Machine-learning estimates, not calculations

4H-SiC [P63mc], interstitial Cr atom paired with the Cu_i defect at nearest-neighbour distance; ML-HSE06; binding energy (attraction positive) for Cr_i(+1) + Cu_i(+1) → Cr_i–Cu_i(+2): 0.06 eV
o-HfO2 [Pca21], nearest-neighbour configuration of the Sr-on-Hf substitution and In occupying one Hf site; ML-HSE06; binding energy (positive if they attract) (In_Hf(-1) + Sr_Hf(0) → In_Hf–Sr_Hf(-1)): 0.46 eV
monoclinic ZrO2 [P21/c], Ga on Zr's site next to W on Zr's site; ML-HSE06; association energy for Ga_Zr(-1) + W_Zr(0) → Ga_Zr–W_Zr(-1): 0.15 eV
wurtzite GaN, La substituting for Ga and interstitial Cu side by side; ML-predicted HSE06 (remark: shallow levels aren't counted); +1/-1 thermodynamic level (from VBM): 3.09 eV